Estimated by a model fitted to DFT

Calculations on Pnma PdSi(011) on P-3m1 CaZn2As2(0001) with ML-r2SCAN+rVV10 (remark: this method failed a lab check: work of separation) yield a separation work of 1.26 J/m².
With ML-r2SCAN+rVV10, we obtain for tetragonal FePt (100) with a tetragonal Sn (101) overlayer a separation work of 3.38 J/m².
Calculations on Pm-3m CoAl(110) on I-42m V3S(110) with ML-r2SCAN+rVV10 yield a separation work of 3.27 J/m².
With ML-r2SCAN+rVV10, we obtain for face-centered cubic Rh (100) with an α-Al (100) overlayer a separation work of 5.74 J/m².
With ML-r2SCAN+rVV10, we obtain for tetragonal TiAl (101) with a hexagonal CuS (0001) overlayer a separation work of 3.19 J/m².
With ML-r2SCAN+rVV10, we obtain for cubic LiBr (100) with a defect chalcopyrite ZnAl2Te4 (100) overlayer a separation work of 0.15 J/m².
With ML-r2SCAN+rVV10, we obtain for monoclinic Nb2Se3 (10-1) with a Chevrel-phase Mo3Te4 (01-12) overlayer a separation work of 0.46 J/m².
With ML-r2SCAN+rVV10, we obtain for orthorhombic SrCO3 (001) with a rhombohedral NaLuS2 (0001) overlayer a separation work of 0.97 J/m².